Estimated by a model fitted to DFT

alpha-quartz SiO2, nearest-neighbor pair of N replacing an O atom and Br at an O site by estimated HSE06 => binding energy (positive if they attract) (Br_O(+1) + N_O(-1) → Br_O–N_O(0)) 1.88 eV
HfO2 (space group Pca21), one Li atom in an interstitial position and one Ti atom in place of a host Hf atom on neighbouring sites by surrogate HSE06 => energy gain upon Ti_Hf(+1) + Li_i(+1) → Ti_Hf–Li_i(+2) 0.33 eV
alpha-Al2O3, Fe_Al-Mg_Al complex by ML-estimated HSE06 => binding energy with the Fermi level at the valence band's top 0.15 eV
C-type Y2O3, one Ca atom in place of a host Y atom in the first coordination shell of K at a site normally held by Y by ML-HSE06 => binding energy (attraction positive) for Ca_Y(-1) + K_Y(0) → Ca_Y–K_Y(-1) 0.58 eV